Properties predicted by machine learning for possibly hypothetical materials:

We ran ML-r2SCAN+rVV10 on the (0001) hexagonal InSiTe₃ surface in No. 193 and found that its ionization energy is 5.47 eV. When the (201) monoclinic Y₄MgPbK₆S₁₂ surface in No. 10 is calculated with ML-DFT-r2SCAN, the ionization energy is 4.80 eV. We ran ML-r2SCAN+rVV10 on the (001) monoclinic BePTe₃ surface in No. 12 and found that its ionization energy is 5.26 eV. We ran ML-r2SCAN+rVV10 on the (11-20) surface of TlSbF6 in R-3 and found that its ionization energy is 8.96 eV. When the (0001) rhombohedral Al₆SrBa₂O₁₂ surface in No. 148 is calculated with ML-DFT-r2SCAN, the ionization energy is 4.54 eV. We ran ML-DFT-r2SCAN on the (112̄) monoclinic RbTaV₂O₈ surface in No. 12 and found that its ionization energy is 7.63 eV. We ran ML-r2SCAN+rVV10 on the (11-1) surface of Ce2SiS5 in P21/c and found that its ionization energy is 4.86 eV. When the (201) monoclinic HgHo₂O₄ surface in No. 12 is calculated with ML-DFT-r2SCAN (remark: 4f levels left out), the ionization energy is 6.16 eV.